Calculated results with some random noise added

4H-SiC, V_Si-H_i complex | approximate HSE06 (remark: v_Si–H_i can rearrange into a lower defect; v_Si can rearrange into a lower defect) | charge-neutral pair binding energy 5.33 eV
α-Al2O3, complex of a C_O substitution and a vacant O site | approximate HSE06 | binding energy (attraction positive) for C_O(0) + v_O(+2) → C_O–v_O(+2) 1.7 eV
monoclinic ZrO2 (P21/c), Cl on O's site next to F on O's site | approximate HSE06 | reaction energy gain for Cl_O(0) + F_O(+1) → Cl_O–F_O(+1) 0.39 eV
silicon, As on Si's site next to In on Si's site | approximate HSE06 | binding energy when E_F lies at the valence band's top 0.61 eV
β-Ga2O3, C occupying one O site immediately neighbouring Si occupying one Ga site | approximate HSE06 (remark: C_O–Si_Ga(+5) may not be converged) | reaction energy gain for C_O(+4) + Si_Ga(+1) → C_O–Si_Ga(+5) -1.23 eV
β-Si3N4, one O atom in place of a host N atom and Si at a site normally held by N side by side | approximate HSE06 (remark: the host may rearrange around O_N(0)) | binding energy (positive if they attract) (between neutral defects) 2.28 eV
Hf0.5Zr0.5O2 in hafnia's polar orthorhombic form, with Hf and Zr in alternate (001) planes, Y on the Zr sublattice next to a vacancy on the O sublattice | approximate HSE06 | binding energy (positive if they attract) (Y_Zr(-1) + v_O(+1) → Y_Zr–v_O(0)) 0.23 eV
monoclinic HfO2 (P21/c), substitutional barium on the hafnium sublattice next to a V_O vacancy | approximate HSE06 | fixed-charge binding energy (q = -1) 1.06 eV
wurtzite GaN (P63mc), single Be interstitial adjacent to Fe at a site normally held by Ga | approximate HSE06 | binding energy of the complex formed via Fe_Ga(-1) + Be_i(+2) → Fe_Ga–Be_i(+1) 2.18 eV
zinc-blende GaP (F-43m), O occupying one P site immediately neighbouring the H_i defect | approximate HSE06 | binding energy when E_F lies at the valence band's top 0.23 eV
2H-MoS2, Mo vacancy with N substituting for S as its nearest neighbour | approximate HSE06 (remark: N_S–v_Mo(-1) can rearrange into a lower defect; N_S–v_Mo can rearrange into a lower defect) | binding energy evaluated at mid-gap 0.1 eV
CaF2 (Fm-3m), single Ca vacancy in the first coordination shell of the F interstitial | approximate HSE06 (remark: the host may rearrange around v_Ca–F_i(+1); the host may rearrange around v_Ca(+1); a lower state of v_Ca(+1) may be missing) | binding energy (positive if they attract) (v_Ca(+1) + F_i(0) → v_Ca–F_i(+1)) 1.03 eV
zinc-blende SiGe, B_Ge substitutional defect and B on the Ge sublattice on neighbouring sites, an ordered alloy | approximate HSE06 | binding energy associated with B_Ge(-1) + B_Ge(-1) → B_Ge–B_Ge(-2) -0.67 eV
wurtzite AlN (P63mc), single Al vacancy paired with a single Sc atom replacing Al at nearest-neighbour distance | approximate HSE06 (remark: Sc_Al–v_Al can rearrange into a lower defect; v_Al can rearrange into a lower defect) | pair binding energy for a Fermi level at the valence band's top -0.06 eV